Rough figures, taken from calculations and perturbed at random

- beta-Ga2O3 (space group C2/m), N on O's site next to Sn on Ga's site: approximate HSE06 pair binding energy (N_{O}• + Sn_{Ga}• → (N_{O}–Sn_{Ga})••, energy released on pairing) -0.14 eV
- 4H-SiC (space group P63mc), O on C's site next to a vacancy of Si: approximate HSE06 (remark: v_Si can rearrange into a lower defect) pair binding energy (O_{C}• + V_{Si}′ → (O_{C}–V_{Si})×, energy released on pairing) 4.28 eV